* Ca$_{2}$Pd$_{3}$In in R$\bar{3}$m: ML-r2SCAN resistivity times mean free path along worst axis 21 ×10⁻¹⁶ Ω m²
* Al5Ni4 in C2/m: ML-r2SCAN resistivity times mean free path along worst axis 18 ×10⁻¹⁶ Ω m²
* NdY$_{8}$BSe$_{3}$S$_{3}$N$_{2}$ in R$\bar{3}$m: ML-r2SCAN resistivity times mean free path along worst axis 34 ×10⁻¹⁶ Ω m²
* Pt$_{2}$Au$_{3}$Ag$_{4}$ in Pmmm: ML-r2SCAN resistivity times mean free path along worst axis 14 ×10⁻¹⁶ Ω m²
* Ta7Ru6 in C2/m: ML-r2SCAN resistivity times mean free path along worst axis 31 ×10⁻¹⁶ Ω m²
* Zr$_{9}$Mn$_{3}$Co$_{2}$Ni$_{3}$P$_{22}$ in P$\bar{1}$: ML-r2SCAN resistivity times mean free path along worst axis 81 ×10⁻¹⁶ Ω m²
* Nd$_{3}$VCo$_{3}$Si$_{6}$Ag$_{9}$ in Cmc2$_{1}$: ML-r2SCAN resistivity times mean free path along worst axis 70 ×10⁻¹⁶ Ω m²
* Pt6GaSe2 in I4mm: ML-r2SCAN resistivity times mean free path along worst axis 62 ×10⁻¹⁶ Ω m²
* HfZn$_{2}$ in Imm2: ML-r2SCAN resistivity times mean free path along worst axis 21 ×10⁻¹⁶ Ω m²
* La2Mn2Zn3 in C2/m: ML-r2SCAN resistivity times mean free path along worst axis 39 ×10⁻¹⁶ Ω m²
* Zr$_{3}$Pt in Imm2: ML-r2SCAN resistivity times mean free path along worst axis 21 ×10⁻¹⁶ Ω m²
* TaAsSe$_{3}$ in Pnma: ML-r²SCAN+rVV10 resistivity times mean free path along worst axis 302 ×10⁻¹⁶ Ω m²